Machine-learning estimates, not calculations

{"formula": "cubic LaRu₂(111)/cubic Na₂Se(110)", "xc": "surrogate r²SCAN+rVV10", "remark": "this method failed a lab check: work of separation", "work of separation [J/m²]": 0.99}